Task: estimate the ML-r2SCAN+U result for GdTiMoRhO8 (P2_1).
Answer: mean electron effective mass 2.60 electron masses

Task: estimate the ML-r2SCAN+U result for PrCuO3 (R-3c).
Answer: mean electron effective mass 1.14 electron masses

Q: What does ML-r2SCAN+rVV10 give for Hf2Al2Sn2Se5O5 (Cm)?
A: The mean electron effective mass is 0.63 electron masses.

Q: What does ML-r2SCAN+rVV10 give for Sc3Ag3Sb4 (I-43d)?
A: The mean electron effective mass is 0.44 electron masses.

Task: estimate the ML-r²SCAN result for BaLaSi4N7 (P6_3mc).
Answer: mean electron effective mass 0.54 electron masses

Task: estimate the ML-r²SCAN result for Cs2Gd4Ag4S9 (C2/m).
Answer: mean electron effective mass 1.04 electron masses

Q: What does ML-r2SCAN+rVV10 give for C14H14F2N2MgO10S2 (P-1)?
A: The mean electron effective mass is 9.9 electron masses.

Task: estimate the ML-r2SCAN+rVV10 result for Tl2Pb3Br8 (C2/m).
Answer: mean electron effective mass 0.57 electron masses

Task: estimate the ML-r²SCAN result for Li6HfZr2Se9 (P-1).
Answer: mean electron effective mass 0.80 electron masses

Task: estimate the ML-HSE06 with spin-orbit coupling where it matters, over all directions result for Na5Nb3Sb2O15 (Cm).
Answer: mean electron effective mass 0.73 electron masses

Q: What does ML-r2SCAN+U give for Mn2ZnMoO6F (C2)?
A: The mean electron effective mass is 3.1 electron masses.

Task: estimate the ML-r²SCAN result for Li4InF7 (F-43m).
Answer: mean electron effective mass 0.77 electron masses

Task: estimate the ML-r²SCAN result for SrCoRuO5 (C2/c).
Answer: mean electron effective mass 1.45 electron masses

Q: What does ML-r²SCAN give for In2NaRhF6 (Fm-3m)?
A: The mean electron effective mass is 0.82 electron masses.

Task: estimate the ML-r²SCAN result for M'-TbTaO4.
Answer: mean electron effective mass 1.81 electron masses

Task: estimate the ML-r2SCAN+U+rVV10 result for C2H8N2O7V2Cd2 (C2/m).
Answer: mean electron effective mass 12.2 electron masses

Task: estimate the ML-r²SCAN result for Ba2Ga2SiO7 (P2_1).
Answer: mean electron effective mass 0.43 electron masses

Task: estimate the ML-r²SCAN result for GdY2U3Cd6In3O24 (P6_3cm).
Answer: mean electron effective mass 20.5 electron masses

Q: What does ML-r2SCAN+rVV10 give for C14H18N2O5Zn (C2/c)?
A: The mean electron effective mass is 6.5 electron masses.

Q: What does ML-r²SCAN give for PtTiSnO6 (P4_2nm)?
A: The mean electron effective mass is 0.87 electron masses.

Task: estimate the ML-r2SCAN+rVV10 result for PtVSbS6 (P-1).
Answer: mean electron effective mass 1.25 electron masses

Q: What does ML-r2SCAN+rVV10 give for Ba2GaAsTe5 (Cmc2_1)?
A: The mean electron effective mass is 0.257 electron masses.

Q: What does ML-r²SCAN give for PrP3O9·3H2O (P-6)?
A: The mean electron effective mass is 0.55 electron masses.

Q: What does ML-r2SCAN+U give for KCaP3O9 (R3)?
A: The mean electron effective mass is 0.54 electron masses.